Task: estimate the ML-DFT (PBEsol) result for FeTiGe (space group No. 189).
Answer: intrinsic resistivity at 300 K 109 μΩ cm

Q: What does ML-r2SCAN meta-GGA give for Au3Ag4 (space group No. 71)?
A: The intrinsic resistivity at 300 K is 3.20 μΩ cm.

Q: What does ML-r2SCAN meta-GGA give for GdZn15Si3Sn (space group No. 143)?
A: The intrinsic resistivity at 300 K is 30.9 μΩ cm.

Q: What does ML-DFT (PBEsol) give for SnNiBa (space group No. 62)?
A: The intrinsic resistivity at 300 K is 117 μΩ cm.

Task: estimate the ML-r2SCAN meta-GGA result for Ta2AsP2Au (space group No. 35).
Answer: intrinsic resistivity at 300 K 49 μΩ cm

Task: estimate the ML-PBEsol with spin–orbit coupling result for In2ZnMg9 (space group No. 123).
Answer: intrinsic resistivity at 300 K 8.0 μΩ cm

Q: What does ML-r2SCAN meta-GGA give for Cu8Co2Ti3La4Sb3 (space group No. 225)?
A: The intrinsic resistivity at 300 K is 124 μΩ cm.

Task: estimate the ML-r2SCAN meta-GGA result for In6SrGe (space group No. 191).
Answer: intrinsic resistivity at 300 K 36.6 μΩ cm

Task: estimate the ML-r2SCAN meta-GGA result for ZnCrSr (space group No. 187).
Answer: intrinsic resistivity at 300 K 41.9 μΩ cm

Q: What does ML-DFT (PBEsol) give for CaTiCu2Au2 (space group P63/mmc)?
A: The intrinsic resistivity at 300 K is 31.2 μΩ cm.

Q: What does ML-r2SCAN meta-GGA give for Tl5ScCe3La14Ca (space group No. 1)?
A: The intrinsic resistivity at 300 K is 248 μΩ cm.

Task: estimate the ML-r2SCAN meta-GGA result for LiIr2 (space group Fd-3m).
Answer: intrinsic resistivity at 300 K 42.4 μΩ cm

Q: What does ML-PBEsol with spin–orbit coupling give for CoW2B2 (space group No. 71)?
A: The intrinsic resistivity at 300 K is 20.4 μΩ cm.

Q: What does ML-DFT (PBEsol) give for Ru6YGe6 (space group No. 191)?
A: The intrinsic resistivity at 300 K is 58 μΩ cm.

Q: What does ML-r2SCAN meta-GGA give for InBi7Sb3Pd10Au3 (space group No. 160)?
A: The intrinsic resistivity at 300 K is 35.3 μΩ cm.

Q: What does ML-r2SCAN meta-GGA give for WZn7Nb6Ti2Ta6 (space group No. 44)?
A: The intrinsic resistivity at 300 K is 80 μΩ cm.

Task: estimate the ML-r2SCAN meta-GGA result for BaSc2Sn2O (space group P4/mmm).
Answer: intrinsic resistivity at 300 K 49 μΩ cm

Task: estimate the ML-r2SCAN meta-GGA result for Rh13Ir6Zn3Al2Be6 (space group No. 166).
Answer: intrinsic resistivity at 300 K 7.8 μΩ cm

Task: estimate the ML-r2SCAN meta-GGA result for CoThTe2 (space group No. 38).
Answer: intrinsic resistivity at 300 K 106 μΩ cm

Task: estimate the ML-DFT (PBEsol) result for Mn3Ti2Zr (space group No. 160).
Answer: intrinsic resistivity at 300 K 63 μΩ cm

Q: What does ML-r2SCAN meta-GGA give for AlZrMgB6 (space group No. 183)?
A: The intrinsic resistivity at 300 K is 9.6 μΩ cm.

Q: What does ML-r2SCAN meta-GGA give for Ga2In3MgBa14 (space group No. 8)?
A: The intrinsic resistivity at 300 K is 230 μΩ cm.

Q: What does ML-r2SCAN meta-GGA give for TiNbCrW (space group Fd-3m)?
A: The intrinsic resistivity at 300 K is 27.1 μΩ cm.

Task: estimate the ML-r2SCAN meta-GGA result for Bi3Cr (space group No. 62).
Answer: intrinsic resistivity at 300 K 115 μΩ cm